tetragonal Ca₂ZnWN₄ (space group I4̄2m, no. 121) by ML-r²SCAN => Fröhlich coupling constant α for electrons 1.5
triclinic KNa₂P₃O₉ (space group P1̄, no. 2) by ML-r²SCAN => refraction index 1.50
tetragonal K₅Co₂Se₄Br (space group I4mm, no. 107) by ML-r2SCAN shifted to the HSE06 gap => predicted E_onset − Eg 0.10 eV
cubic Lu₄AsTe₃ (space group Pm3̄m, no. 221) by ML-r2SCAN+rVV10 => dip reflectivity R_dip 15 %
cubic BaAg₃Ni₄O₁₂ (space group Im3̄, no. 204) by ML-r2SCAN+U => current spin polarisation P 100 %
rhombohedral La₂AsSe (space group R3̄m, no. 166) by ML-r²SCAN => maximum plasma frequency 4.3 eV
Ca-terminated CaSnO₃(010) covered by Nb(110) by ML-r2SCAN+rVV10 (remark: this method failed a lab check) => work of adhesion (lesser of the work of separation and twice the metal surface energy) 1.5 J/m2
triclinic PdH₂Br₄ (space group P1̄, no. 2) by ML-r2SCAN with spin–orbit coupling => spin splitting ΔEVB 0.0 meV
orthorhombic BeAl₂Fe₆Pt₉ (space group Cmmm, no. 65) by ML-r²SCAN => plasmonic FOM (−Re ε/Im ε) at 633 nm 0.1
orthorhombic Rb₂NaIn₃Te₆ (space group Ibam, no. 72) by ML-r2SCAN+rVV10 => cohesive energy 3.0 eV/atom
orthorhombic Ba₂LaAlS₅ (space group Cmc2₁, no. 36) by ML-r2SCAN+rVV10 => vibrational free energy F_vib at T = 200 K 11 meV per atom
orthorhombic LaTa₃O₉ (space group Pnma, no. 62) by ML-r2SCAN with spin–orbit coupling => r2SCAN+SOC band gap 3.2 eV
monoclinic Y₄Al₂C₃Se₃ (space group C2/c, no. 15) by ML-r²SCAN => mh* (DOS) 1.0 m_0
rhombohedral NiIr₂Pd (space group R3̄m, no. 166) by ML-r²SCAN => interband ε2 at 0.75 eV 122
Ba3Pt2Na7 (space group P213) by ML-r²SCAN => bulk resistivity × electron mean free path 50 ×10⁻¹⁶ Ω m²
cubic La₅Ge₉HIr₆Rh₃ (space group Fm3̄m, no. 225) by ML-r²SCAN => intensity reflection coefficient at 550 nm 45 %
rhombohedral Ti₂V(AsO₄)₃ (space group R3̄c, no. 167) by ML-r2SCAN+U => Js 0.13 T
orthorhombic Rb₃NbTe₄ (space group Pnma, no. 62) by ML-r2SCAN+rVV10 => Young's modulus (Y) 17 GPa
hexagonal Fe₃NiPd₁₃Au₂ (space group P6̄m2, no. 187) by ML-r²SCAN => average interband ε₂ between 800 and 2500 nm 48
tetragonal Ta₆NbMo₄W₃ (space group P4/nmm, no. 129) by ML-r²SCAN => interband ε2 at 3 eV 19
orthorhombic Cs₂MgPo₂ (space group Ibam, no. 72) by ML-r²SCAN => predicted direct band gap 2.2 eV
orthorhombic AcSc₃Se₄ (space group Cmmm, no. 65) by ML-r²SCAN => intensity reflection coefficient at 633 nm 53 %
tetragonal V₃Ir (space group I4̄2m, no. 121) by ML-r²SCAN => cohesive energy with SOC 5.7 eV/atom
monoclinic Ca₃Co₂ (space group C2/m, no. 12) by ML-r²SCAN => current spin polarisation P 34 %